Machine-learning estimates, not calculations

Calculations on hexagonal Ru(0001) with a hexagonal YCu5(0001) overlayer with ML-predicted r2SCAN+rVV10 yield a separation work of 4.17 J/m2. Calculations on the interface between W(110) and zircon-type YPO4(100) with ML-predicted r2SCAN+rVV10 (remark: this method failed a lab check: a work of adhesion's change between two substrates) yield an ideal work of separation (W_sep) of 1.03 J/m2. Calculations on P63/mmc AlTi4N3(0001) on P63/mmc Sr(10-11) with ML-predicted r2SCAN+rVV10 yield a separation work of 2 J/m2. With ML-predicted r2SCAN+rVV10, we obtain for trigonal Ta2C(01-11) with a rock-salt NdTe(100) overlayer a separation work of 1.76 J/m2. With ML-predicted r2SCAN+rVV10, we obtain for orthorhombic Ag2GeO3(001) with a cubic RbH(110) overlayer a separation work of 1.33 J/m2. Calculations on rhombohedral Ga2O3(0001) with a rhombohedral Bi3Se4(0001) overlayer with ML-predicted r2SCAN+rVV10 (remark: this method failed a lab check: work of separation) yield a separation work of 0.37 J/m2. Calculations on the interface between Mo(110) and Al2O3(11−20) (corundum type) with ML-predicted r2SCAN+rVV10 (remark: this method failed a lab check: a work of adhesion's change between two substrates) yield an ideal work of separation (W_sep) of 2.11 J/m2. Calculations on rhombohedral Al6Ge5(10-11) with a hexagonal Cr2AlC(0001) overlayer with ML-predicted r2SCAN+rVV10 (remark: this method failed a lab check: work of separation) yield a separation work of 3.51 J/m2. Calculations on C40 NbGe2(0001) with a cubic Fe3O4(100) overlayer with ML-predicted r2SCAN+rVV10 yield a separation work of 2.04 J/m2. Calculations on tetragonal ZnSnP2(110) with a tetragonal ZnSiAs2(110) overlayer with ML-predicted r2SCAN+rVV10 yield a separation work of 1.86 J/m2. With ML-predicted r2SCAN+rVV10, we obtain for cubic SiGe(110) with a tetragonal NbP(001) overlayer (remark: this method failed a lab check: work of separation) a separation work of 3.77 J/m2. With ML-predicted r2SCAN+rVV10, we obtain for rhombohedral LaAlO3(01-12) with a cubic LiBr(100) overlayer a separation work of 0.79 J/m2. Calculations on hexagonal YCuO2(11-20) with a cubic SrF2(110) overlayer with ML-predicted r2SCAN+rVV10 yield a separation work of 0.96 J/m2. Calculations on cubic AlP(110) with a cubic LaRu2(110) overlayer with ML-predicted r2SCAN+rVV10 (remark: this method failed a lab check: work of separation) yield a separation work of 2.55 J/m2. Calculations on monoclinic XeF4(10-2) with an orthorhombic ScSi(010) overlayer with ML-predicted r2SCAN+rVV10 (remark: this method failed a lab check: work of separation) yield a separation work of 8.03 J/m2. Calculations on cubic ScAl3(111) with a fcc Ag(111) overlayer with ML-predicted r2SCAN+rVV10 yield a separation work of 2.35 J/m2.